Surrogate-model predictions

At the ML-r2SCAN+rVV10 level, a cubic SrSe(100)/antifluorite K₂S(111) junction shows a work of separation W_sep of 0.34 J m-2. According to ML-r2SCAN+rVV10, an InSe(0001) (P6₃/mmc)/tetragonal TlInTe₂(211) junction has a work of separation W_sep of 0.24 J m-2.